All values below are estimates from a machine-learned model of what the named method would give, not calculations or measurements. Some random noise has been added.

In ML-estimated r2SCAN+rVV10, the work of separation associated with the Tl(0001)/Fe2P-type Pd2Si(0001) junction incorporating B at a dose of 8.3e14 cm^-2 (remark: this method has passed no lab check, and failed one on pairs that react) is 1.2 J/m2.
[ML-estimated r2SCAN] The interface segregation energy (lowest-energy interface site minus semiconductor bulk site) for the F interstitial located at the Ge(001)/PdIn boundary (remark: an idealized interface) is -0.9 eV.
The entry for a single Co interstitial directly beside Mg substituting for Ge in SiGe (F-43m) records the ML-estimated HSE06 pair stabilization energy (energy saved by combining two neutral defects into a neutral complex) as 1.6 eV.
Within the ML-estimated r2SCAN approximation, the interface segregation energy (referenced to the dopant inside the semiconductor, negative if the best interface site attracts it) for the Au_i defect where Yb3Ge5 meets Si(111) (remark: an idealized interface) takes the value -1.6 eV.
With the ML-estimated HSE06 functional, the pair binding energy (neutral charge states, negative if unbound) for a complex of interstitial H and Au at an interstitial site at nearest-neighbour separation in HfZrO4 works out to 3.0 eV.
With the ML-estimated r2SCAN functional, the bulk-to-interface transfer energy (dopant energy at the best interface site minus that in the semiconductor) for the La/Si(110) heterointerface hosting an extra Pt atom between lattice sites (remark: an idealized interface) works out to -3.3 eV.
The ML-estimated r2SCAN prediction for the interface segregation energy (lowest-energy interface site minus semiconductor bulk site) of Be substituting for Si at the plane of contact between Hf2Cu (relaxed from COD 1524980) and Si(001) (remark: an idealized interface) is -1.5 eV.
Method: ML-estimated r2SCAN+rVV10; property: relaxed work of adhesion; structure: the Zn(0001)/FeB-type HfSi(111) interface with B at a coverage of 0.50 ML (remark: this method has passed no lab check, and failed one on pairs that react); value: 1.8 J/m2.
